Read every value below as a machine-learned estimate of what the stated method would give, not as a calculation or measurement. Some random noise has been added.

The table lists the estimated r2SCAN segregation energy (minimum dopant energy over interface sites minus its energy within the semiconductor) for interstitial Pd in the interfacial region of ZrIr3/Si(111) (remark: an idealized interface) as about -2.28 eV.
The value we adopt for the estimated r2SCAN dopant segregation energy of the Yb/SiGe(001) interface with Nb at an interstitial site (remark: an idealized interface) is -3.75 eV.
Using estimated r2SCAN, we find that the dopant segregation energy (positive if the dopant prefers the semiconductor interior to every interface site) for one Ta atom in an interstitial position at the Si(111) face beneath a layer of Al (remark: an idealized interface) is -2.71 eV.
The estimated r2SCAN data give the interfacial dopant segregation energy for an extra Au atom between lattice sites at the interface of amorphous Ti0.8B0.2O1.63N0.18 on SiGe(001) (remark: an idealized interface; a learned potential made the glass) as -0.9 eV.
For the dopant segregation energy (best interface site relative to the semiconductor interior, negative if the interface is preferred) of Mn at an interstitial site at the plane of contact between ErSb (rock salt) and Si(110) (remark: an idealized interface), estimated r2SCAN yields about -2.1 eV.
